# Neural-network predictions for real and hypothetical materials

Calculations on the (01-1) facet of C17H18FeO [P1, triclinic] (from the bulk band edges) with ML-r2SCAN+rVV10 yield an ionization energy of 4.67 eV.
With ML-HSE06, we obtain for the (221) surface of Ga4Te3Se3 [P42/mmc] (from the bulk band edges) an ionization energy of 5.80 eV.
Calculations on the (102) facet of Sr2MnWO6 [C2/m, monoclinic] (from the bulk band edges) with ML-HSE06 yield an ionization energy of 5.01 eV.
With ML-r2SCAN+U, we obtain for the (131) facet of PtVO4 [Cmmm, orthorhombic] (from the bulk band edges) an ionization energy of 6.18 eV.
With ML-HSE06, we obtain for the (01-1) facet of C7H8BrNO [P-1, triclinic] (from the bulk band edges) an ionization energy of 6.09 eV.
With ML-r2SCAN, we obtain for the (011) surface of La3NbO7 [C2221] (from the bulk band edges) an ionization energy of 6.01 eV.
With ML-r2SCAN, we obtain for the (11-1) surface of K2(OH)Cl [P21/m] (from the bulk band edges) an ionization energy of 5.16 eV.
With ML-r2SCAN, we obtain for the (012) facet of gadolinium(III) telluride [Fddd, orthorhombic] (from the bulk band edges) an ionization energy of 5.22 eV.